Rough figures, taken from calculations and perturbed at random

{"formula": "HfO2", "sg": "Pca21", "case": "C on O's site next to C on O's site", "xc": "approximate DFT-HSE06", "remark": "C_O–C_O(+4) may not be converged; a level of C_O–C_O may be missing", "binding energy of the complex (isolated defects minus complex) for C(O)²⁺ + C(O)²⁺ ⇌ (C(O)–C(O))⁴⁺ [eV]": 4.32}